Surrogate-model predictions

Formula	Method	Remark	Work of separation [J/m2]
film of zirconium disilicide (001) on CsAgO(110)	ML-estimated r2SCAN+rVV10	this method failed a lab check: work of separation	1.1
film of copper tantalum selenide (100) on copper cadmium germanium selenide (001)	ML-estimated r2SCAN+rVV10	-	0.8
film of triiron aluminide (100) on dihafnium silicide (211)	ML-estimated r2SCAN+rVV10	-	3.8
film of lithium sulfide (111) on lithium hydride (100)	ML-estimated r2SCAN+rVV10	-	0.3
film of Nb3Pt(111) on potassium(111)	ML-estimated r2SCAN+rVV10	-	1.2
film of ruthenium aluminide (110) on copper dialuminide (211)	ML-estimated r2SCAN+rVV10	-	4.1
Fm-3m Pt(111) on P6/mmm YbSi2(10-11)	ML-estimated r2SCAN+rVV10	-	4.1
P-31c Ti3O(10-10) on P63/mmc Ti3SiC2(0001)	ML-estimated r2SCAN+rVV10	-	3.9
I4/mcm V5Si3(100) on P41212 TeO2(101)	ML-estimated r2SCAN+rVV10	this method failed a lab check: work of separation	4.2
film of LaGa2(10-12) on cesium bromide (110)	ML-estimated r2SCAN+rVV10	this method failed a lab check: work of separation	0.6
Pnma LaGaO3(100) on I4mm BaSrTi2O6(100) [perovskite (110)]	ML-estimated r2SCAN+rVV10	-	2.8
film of LaRh(010) on yttrium monosilicide (010)	ML-estimated r2SCAN+rVV10	-	2
film of LiAlGe(110) on sodium bromide (110)	ML-estimated r2SCAN+rVV10	-	0.7
diniobium carbide (01−12) covered by cerium(001)	ML-estimated r2SCAN+rVV10	this method has passed no lab check, and failed one on pairs that react	3
P-3m1 Ti2O(10-10) on R-3c AlF3(01-12)	ML-estimated r2SCAN+rVV10	this method failed a lab check: work of separation	1.4
P6/mmm HfB2(10-11) on Fm-3m K2Pt(111)	ML-estimated r2SCAN+rVV10	this method failed a lab check: work of separation	1.6
film of aluminum diboride (10-11) on TbHg(110)	ML-estimated r2SCAN+rVV10	-	2.4
Fd-3m Ti2C(111) on I4/mmm TiH2(101)	ML-estimated r2SCAN+rVV10	-	3.9
Pbcn FeAl3Si2(100) on Pmn21 Cu2ZnSiS4(110)	ML-estimated r2SCAN+rVV10	this method failed a lab check: work of separation	0.9
P-3m1 Ti2O(10-10) on Pbcn Mo2C(111)	ML-estimated r2SCAN+rVV10	-	5
Pmmn RuB2(100) on F-43m CdTe(111)A	ML-estimated r2SCAN+rVV10	this method failed a lab check: work of separation	1.2
film of platinum silicide (101) on Zr2Se(100)	ML-estimated r2SCAN+rVV10	-	2.3
film of PrMg2(100) on molybdenum disilicide (001)	ML-estimated r2SCAN+rVV10	-	3.1
film of rubidium chloride (100) on barium hydride bromide (001)	ML-estimated r2SCAN+rVV10	-	0.3
film of hexagonal cobalt(0001) on trigonal lanthanum oxide (01-11)	ML-estimated r2SCAN+rVV10	this method failed a lab check: work of separation	1.3
Pm-3m PaIr3(100) on Pnma Pd3B(001)	ML-estimated r2SCAN+rVV10	-	3.6
film of rhodium(100) on silver metagermanate (001)	ML-estimated r2SCAN+rVV10	this method failed a lab check: work of separation	2.6
film of titanium trialuminide (001) on niobium diantimonide (20-1)	ML-estimated r2SCAN+rVV10	-	2.4
Fm-3m NaCl(110) on Fm-3m KF(100)	ML-estimated r2SCAN+rVV10	-	0.3
Si-terminated pentamolybdenum trisilicide (110) covered by calcium(111)	ML-estimated r2SCAN+rVV10	this method has passed no lab check, and failed one on pairs that react	2.3
film of AlGaN2(010) [wurtzite (10-10)] on SrZn2P2(10-11)	ML-estimated r2SCAN+rVV10	-	1
film of Ta2AlC(0001) on antimony triiodide (0001)	ML-estimated r2SCAN+rVV10	this method failed a lab check: work of separation	1.5